## LiBiS2 (R-3m), (0001) surface, from the bulk band edges
ML-DFT (r2SCAN) results
valence band maximum below the vacuum level: 4.4 eV

## Tl2PdF5·H2O (Cmcm), (110) surface, from the bulk band edges
ML-r2SCAN+U+rVV10 results
valence band maximum below the vacuum level: 6.2 eV

## Zn<sub>4</sub>MnTe<sub>5</sub> (I-4), (120) surface, from the bulk band edges
ML-r2SCAN+rVV10 results
valence band maximum below the vacuum level: 5.4 eV

## Ag<sub>6</sub>Sn<sub>3</sub>Hg<sub>3</sub>Te<sub>7</sub>S<sub>7</sub> (Pbcm), (010) surface, from the bulk band edges
ML-r2SCAN+rVV10 results
valence band maximum below the vacuum level: 5.2 eV

## Tl<sub>6</sub>SeCl<sub>4</sub> (P4/mnc), (001) surface, from the bulk band edges
ML-hybrid DFT (HSE06) results
valence band maximum below the vacuum level: 5.1 eV

## MgZnCrWO<sub>8</sub> (Pmm2), (001) surface, from the bulk band edges
ML-DFT (r2SCAN) results
valence band maximum below the vacuum level: 8.2 eV

## Gd2O3 (C2/m), (100) surface, from the bulk band edges
ML-hybrid DFT (HSE06) results
valence band maximum below the vacuum level: 6.3 eV

## ZnGeSiO<sub>5</sub> (Pcca), (001) surface, from the bulk band edges
ML-DFT (r2SCAN) results
valence band maximum below the vacuum level: 8.3 eV

## Cu<sub>2</sub>ZnGeSe<sub>2</sub>S<sub>2</sub> (Fmm2), (100) surface, from the bulk band edges
ML-DFT (r2SCAN) results
valence band maximum below the vacuum level: 5.4 eV

## ordered AgAlTe<sub>0.125</sub>S<sub>1.875</sub> (R32), (11-20) surface, from the bulk band edges
ML-DFT (r2SCAN) results
valence band maximum below the vacuum level: 6.1 eV

## Ba9Ca17MgO27 (P3m1), (0001) surface, from the bulk band edges
ML-hybrid DFT (HSE06) results
valence band maximum below the vacuum level: 3.0 eV

## nickelous fluoride (P4<sub>2</sub>/mnm), (101) surface, from the bulk band edges
ML-hybrid DFT (HSE06) results
valence band maximum below the vacuum level: 8.9 eV

## Mg<sub>4</sub>PoSe<sub>3</sub> (C2/m), (001) surface, from the bulk band edges
ML-hybrid DFT (HSE06) results
valence band maximum below the vacuum level: 5.2 eV

## zinc germanium dinitride (P2<sub>1</sub>/c), (001) surface, from the bulk band edges
ML-DFT (r2SCAN) results
valence band maximum below the vacuum level: 6.2 eV

## Ca<sub>2</sub>SrIn<sub>2</sub>O<sub>6</sub> (I4/mmm), (101) surface, from the bulk band edges
ML-hybrid DFT (HSE06) results
valence band maximum below the vacuum level: 5.2 eV

## LiInGeO4 (Pnma), (201) surface, from the bulk band edges
ML-DFT (r2SCAN) results
valence band maximum below the vacuum level: 7.6 eV